compound	space group	method	result
Ca3Pd8Au	R3m	ML-DFT-r2SCAN	Drude plasma energy ħΩ_p 3.53 eV
HfCuB	Cmcm	ML-DFT-r2SCAN	Drude plasma energy ħΩ_p 4.18 eV
La4Ir32Pd9Pt9	Immm	ML-DFT-r2SCAN	Drude plasma energy ħΩ_p 3.09 eV
NbAl2VSi2Te8	P-4m2	ML-DFT-r2SCAN	Drude plasma energy ħΩ_p 0.72 eV
Zr2Ti14SiGe7O16	R-3	ML-DFT-r2SCAN	Drude plasma energy ħΩ_p 1.69 eV
BaAl9B2Pd3Au2	P42/mmc	ML-DFT-r2SCAN	Drude plasma energy ħΩ_p 4.15 eV
NiPd6Ga	Cmmm	ML-DFT-r2SCAN	Drude plasma energy ħΩ_p 4.11 eV
Ba2Pd9Sn16	Immm	ML-DFT-r2SCAN	Drude plasma energy ħΩ_p 3.18 eV
ScRu4Ge3	I4/mmm	ML-DFT-r2SCAN	Drude plasma energy ħΩ_p 4.67 eV
LaAgGa3	I-4m2	ML-DFT-r2SCAN	Drude plasma energy ħΩ_p 4.31 eV
RuIn2	Fm-3m	ML-r²SCAN, from the Fermi surface	mean plasma energy ħω_p 5.58 eV
La6CoRu	R-3	ML-DFT-r2SCAN	Drude plasma energy ħΩ_p 2.42 eV
Pt3Bi2S2	C2/m	ML-DFT-r2SCAN	Drude plasma energy ħΩ_p 3.36 eV
TiNb14Al	P4/mmm	ML-DFT-r2SCAN	Drude plasma energy ħΩ_p 5.27 eV
MnNi2ScN	P4/mmm	ML-DFT-r2SCAN	Drude plasma energy ħΩ_p 3.25 eV
ScCo8Al4	I4/mmm	ML-DFT-r2SCAN	Drude plasma energy ħΩ_p 3.63 eV